Q: What does ML-r2SCAN give for Ca4Pt2AgMg in R-3m, rhombohedral?
A: The shear modulus is 21.8 GPa.

Q: What does ML-r2SCAN+rVV10 give for ML WSe2 supported on AuAl2 (111)?
A: The unrelaxed work of separation is 0.49 J/m².

Task: estimate the ML-r2SCAN+rVV10 result for BaIn2P2 in C2/c.
Answer: hole mass 0.51 m_e

Task: estimate the ML-r2SCAN+rVV10 with HSE06 band edges result for a cubic ScNiBi (110)/cubic RbHgF3 (110) heterostructure.
Answer: valence offset (film less substrate) 2.20 eV

Q: What does ML-r2SCAN with HSE06 band edges give for manganese on the fluorine site in MnGa7Rh8F48 in P-1, triclinic (remark: further charges may be stable)?
A: The transition level above valence band (0/-1) is 2.79 eV.

Q: What does ML-r2SCAN+rVV10 give for the (0001) surface of LiAsO3 in R-3?
A: The ionization potential is 6.75 eV.

Task: estimate the ML-r2SCAN+U and HSE06 result for NaCrCl4 in P21/c.
Answer: static permittivity 5.60

Task: estimate the ML-r2SCAN result for Ba3Sr4In4F26 in P-1, triclinic.
Answer: mean electron mass 0.67 electron masses

Q: What does ML-r2SCAN+rVV10 give for amorphous Ge20As12Sb5Te63 (remark: a learned potential made the glass)?
A: The Young's modulus is 20.6 GPa.

Task: estimate the ML-HSE06 result for H29C21N2O4 in Pnnn, orthorhombic.
Answer: estimated band gap 2.22 eV

Q: What does ML-r2SCAN give for CuCa2NiN2 in P-4m2, tetragonal?
A: The energy of formation is -0.66 eV per atom.

Q: What does ML-r2SCAN give for non-crystalline Al-Si-O (cation ratio Al:Si = 58:42) (remark: a learned potential made the glass)?
A: The estimated gap with tail states is 4.48 eV.

Task: estimate the ML-r2SCAN result for Y8MnPd2C in P4/nmm, tetragonal.
Answer: plasma frequency 1.76 eV

Task: estimate the ML-r2SCAN+rVV10 result for C14H20BO in P21/m.
Answer: hole mass 7.1 m_e

Q: What does ML-r2SCAN give for Eu5Bi3(110) surface in I4/mcm, tetragonal?
A: The work function is 3.23 eV.

Q: What does ML-r2SCAN+rVV10 give for non-crystalline (Al0.68Sc0.32)2O3 (remark: a learned potential made the glass)?
A: The formation energy is -3.41 eV/atom.

Q: What does ML-r2SCAN give for Li3GeS2(100) surface in P2/m, monoclinic?
A: The ionization potential is 3.92 eV.

Q: What does ML-r2SCAN give for Ca2AlAs3Pd4RhW4 in P-3m1, trigonal?
A: The estimated band gap is 0.00 eV.

Q: What does ML-r2SCAN give for ScPd4In3 in R-3m, rhombohedral?
A: The plasma frequency is 5.57 eV.

Task: estimate the ML-r2SCAN result for a neutral vacancy on the nitrogen sublattice in Zr2V2N3 in Cmce, orthorhombic (N-rich).
Answer: defect formation energy 3.25 eV

Task: estimate the ML-r2SCAN result for CaPd2Al3 in P6/mmm, hexagonal.
Answer: shear modulus 56 GPa

Task: estimate the ML-r2SCAN+rVV10 result for the (010) surface of Pb2BeSi2O7 in C2/c.
Answer: ionization potential 5.92 eV

Task: estimate the ML-HSE06 on a learned potential's paths result for selenium diffusion via vacancies in CdSe in F-43m, cubic (ion charge: -2, path: the easiest).
Answer: migration barrier 1.17 eV

Q: What does ML-r2SCAN+D3 give for amorphous Sb13Ga12S75 (remark: a learned potential made the glass)?
A: The formation energy is -0.19 eV/atom.